Machine-learning estimates, not calculations

* monoclinic HfO2, one Li atom in an interstitial position and the Mn-on-Hf substitution on neighbouring sites: estimated HSE06 energy gain upon Mn_Hf(-3) + Li_i(+1) → Mn_Hf–Li_i(-2) 1.74 eV